Rough figures, taken from calculations and perturbed at random.

With the approximate r2SCAN meta-GGA functional, the migration barrier (along [0 0 1]) for vacancy-assisted diffusion of substitutional C on O sites in α-quartz SiO₂ (-2 charge state) (remark: The r2SCAN search in the smaller supercell gave a path whose top lies 0.4 eV above this path's highest saddle in that same cell; In r2SCAN a form with the empty site further from the guest, or the host further rearranged, lies up to 0.8 eV below the lowest compact form; The r2SCAN search in 72 sites also met a path whose top is at only about 4.2 eV; The lowest form's or the saddle's largest moves, in the smaller cell and then in HSE06, add up to over 0.8 Å, so HSE06's value is less sure) works out to 4.3 eV.
The migration barrier (in all three dimensions) that approximate r2SCAN meta-GGA assigns to In migration by the interstitial mechanism in LaAlO3 (R-3c, rhombohedral, charge +3) (remark: The lowest form distorts the whole of the smaller supercell, so paths through it had only the larger one's lighter search) is 1.0 eV.
Approximate HSE06 hybrid DFT predicts the migration barrier (along [0 1 0]) for Moᵢ diffusion in orthorhombic YF₃ (+2 charge state, unpaired electrons: 2) to be 2.10 eV.
We report the approximate HSE06 hybrid DFT migration barrier (in all three dimensions) for Niᵢ diffusion in diamond-cubic Si (neutral) as 0.31 eV.
If you need the migration barrier (in all three dimensions) for Naᵢ diffusion in zinc-blende ZnS (+1 charge state), approximate r2SCAN meta-GGA gives about 0.62 eV.
Modelling Siᵢ diffusion in rhombohedral AlLaO₃ (+4 charge state) (remark: r2SCAN's barrier changed by +0.31 eV from the smaller supercell to the larger, so it may not be converged in the cell's size) with approximate HSE06 hybrid DFT, one finds that the migration barrier (in all three dimensions) is about 0.95 eV.
We consider Ptᵢ diffusion in hexagonal BN (neutral), for which the approximate HSE06 hybrid DFT migration barrier (within the (0 0 1) plane) is 0.44 eV.
As for Ruᵢ diffusion in bixbyite Sc₂O₃ (+1 charge state, unpaired electrons: 1), the migration barrier (in all three dimensions) with approximate HSE06 hybrid DFT comes out at about 1.67 eV.
When Sbᵢ diffusion in rock-salt MgO (+5 charge state) (remark: 1 of the search's elastic bands or relaxations gave no result, which could hide a lower path; In r2SCAN another form that isn't compact lies up to 0.5 eV below the one that the barrier counts from) is treated with approximate HSE06 hybrid DFT, the migration barrier (in all three dimensions) is about 3.32 eV.
Applied to Hᵢ diffusion in bcc Mo, approximate r2SCAN meta-GGA gives the migration barrier (in all three dimensions) as about 0.39 eV.
With the approximate HSE06 hybrid DFT functional, the migration barrier (in all three dimensions) for Siᵢ diffusion in fluorite-type CaF₂ (+4 charge state) (remark: 8 of the search's elastic bands or relaxations gave no result, which could hide a lower path; r2SCAN's barrier changed by -0.53 eV from the smaller supercell to the larger, so it may not be converged in the cell's size; Not every hop of the path was converged in the final supercell; The lowest form's or the saddle's largest moves, in the smaller cell and then in HSE06, add up to over 0.8 Å, so HSE06's value is less sure) works out to 2.1 eV.
Estimated migration barrier (in all three dimensions) for Hᵢ diffusion in zinc-blende ZnS (-1 charge state) (approximate HSE06 hybrid DFT): about 1.3 eV.
With exchange and correlation described by approximate r2SCAN meta-GGA, the migration barrier (along [0 0 1]) for Pdᵢ diffusion in zircon-type HfSiO₄ (neutral) is about 0.11 eV.
For a system consisting of Snᵢ diffusion in zinc-blende InP (neutral), the approximate r2SCAN meta-GGA migration barrier (in all three dimensions) is about 0.77 eV.
Based on approximate r2SCAN meta-GGA, the migration barrier (in all three dimensions) for Ta migration by the vacancy mechanism in Ni (Fm-3m, fcc, on Ni's site, paired with a vacancy of Ni) is estimated at 1.24 eV.
